# ML estimates

ML-r2SCAN+rVV10 predicts that Ti-terminated Ti2AlN(0001) with a CuPd(110) overlayer (remark: this method failed a lab check) has a contact angle of 0 deg.
ML-r2SCAN+rVV10 predicts that Bi(0001) on NaCl(001) (rock salt structure) (remark: this method failed a lab check) has a contact angle of 110 deg.
ML-r2SCAN+rVV10 gives Ag(111) on YF3(001) (β-YF3 structure) (remark: this method failed a lab check) a contact angle of 124 deg.
ML-r2SCAN+rVV10 gives Ca-terminated CaZrO3(010) with a Nb(110) overlayer (remark: this method failed a lab check) a contact angle of 113 deg.
ML-r2SCAN+rVV10 predicts that Ti-terminated Ti3AlC2(0001) with a Sb(0001) overlayer (remark: this method failed a lab check) has a contact angle of 1 deg.
ML-r2SCAN+rVV10 gives Ni(111) on HfSi(111) (FeB structure) (remark: this method failed a lab check) a contact angle of 49 deg.
ML-r2SCAN+rVV10 gives PdSi(011) with a CuPd(110) overlayer (remark: this method failed a lab check) a contact angle of 48 deg.
ML-r2SCAN+rVV10 predicts that TaC(110) with an Ir(111) overlayer (remark: this method failed a lab check) has a contact angle of 43 deg.
ML-r2SCAN+rVV10 predicts that BaO(110) with an Al(111) overlayer (remark: this method failed a lab check) has a contact angle of 61 deg.
ML-r2SCAN+rVV10 gives YTaO4(−111) with a TiN(001) overlayer (remark: this method failed a lab check) a contact angle of 109 deg.
ML-r2SCAN+rVV10 gives RuSi(110) with a CoAl(110) overlayer (remark: this method failed a lab check) a contact angle of 63 deg.
ML-r2SCAN+rVV10 gives TaC(110) with a Pt(001) overlayer (remark: this method failed a lab check) a contact angle of 19 deg.
ML-r2SCAN+rVV10 predicts that LaOBr(001) with a Zn(0001) overlayer (remark: this method failed a lab check) has a contact angle of 121 deg.
ML-r2SCAN+rVV10 gives YPO4(100) with a Pb(001) overlayer (remark: this method failed a lab check) a contact angle of 96 deg.
ML-r2SCAN+rVV10 gives Ta-terminated Ta2B(001) with a Cu3Au(111) overlayer (remark: this method failed a lab check) a contact angle of 0 deg.
ML-r2SCAN+rVV10 predicts that Re(0001) on Al-ended AlB2(10−14) (aluminium diboride structure) (remark: this method failed a lab check) has a contact angle of 79 deg.
ML-r2SCAN+rVV10 gives YOF(0001) with a Ni(001) overlayer (remark: this method failed a lab check) a contact angle of 143 deg.
ML-r2SCAN+rVV10 predicts that CoAl(110) on ReB2(10−10) (rhenium diboride structure) (remark: this method failed a lab check) has a contact angle of 49 deg.
ML-r2SCAN+rVV10 gives NbSi2(0001) with a Ru(0001) overlayer (remark: this method failed a lab check) a contact angle of 53 deg.
ML-r2SCAN+rVV10 predicts that Ni(111) on LaInO3(010) (orthorhombic perovskite structure) (remark: this method failed a lab check) has a contact angle of 92 deg.
ML-r2SCAN+rVV10 gives Ga(010) on MgWO4(010) (wolframite structure) (remark: this method failed a lab check) a contact angle of 129 deg.
ML-r2SCAN+rVV10 gives Ag(001) on Sr-ended SrSnO3(010) (orthorhombic perovskite structure) (remark: this method failed a lab check) a contact angle of 116 deg.
ML-r2SCAN+rVV10 gives Cu(001) on Pd2Si(11−21) (Fe2P structure) (remark: this method failed a lab check) a contact angle of 58 deg.
ML-r2SCAN+rVV10 predicts that TeO2(100) with a Pd(001) overlayer (remark: this method failed a lab check) has a contact angle of 124 deg.